Formula & Theory & Remark & CBO (AlAs − Si₀.₀₆₂₅Ge₀.₉₃₇₅) [eV] \\
\hline
SiGe (93.75% Ge)/AlAs heterojunction (substrate: Ge(001)) & ML-HSE06 with spin–orbit coupling & this method failed a lab check & -0.05 \\